Surrogate-model predictions

| Formula | Method | Remark | Work of separation [J m-2] |
|---|---|---|---|
| monoclinic Ni3Sn4(100) on an orthorhombic AlInN2(100) [wurtzite (11-20)] substrate | ML-predicted r2SCAN+rVV10 | this method failed a lab check: work of separation | 2.31 |
| cubic Ta(110) on an orthorhombic Y3Ge5(001) substrate | ML-predicted r2SCAN+rVV10 | - | 3.3 |